formula  symmetry  theory  estimated band gap [eV]
La12Co6Pt  Im-3, No. 204  ML-r2SCAN  0.00
Sr2EuMoO6  P3112  ML-r2SCAN  0.00